Estimated by a model fitted to DFT

{"compound": "B1 MgO", "system": "P_{Mg}-Nᵢ complex", "method": "ML-predicted HSE06 hybrid DFT", "remark": "shallow levels aren't counted", "(4+/3+) defect level above the top of the valence band [eV]": 0.81}